Approximate values: calculated results with some random noise added.

With approximate HSE06 hybrid DFT, the association energy (neutral defects, positive if bound) for P_Ge–In_Ge in Ge is about 1.61 eV.
System: a bilayer with BN on top of GeI2; functional: approximate r2SCAN+rVV10 with HSE06 band edges; conduction band step from the bottom layer to the top layer: about 2.29 eV.
Approximate HSE06 hybrid DFT predicts the metastable E(+/0) - E_VBM for H_i–Si_In in InP to be about 0.7 eV.
Within the approximate r2SCAN meta-GGA approximation, the interface segregation energy with respect to a bulk-like site in In0.5Ga0.5As for the N-on-As or N-on-P substitutional defect at the interface of In0.5Ga0.5As on (001) InP (1.43·10¹⁴ at./cm²) takes the value about -0.08 eV.
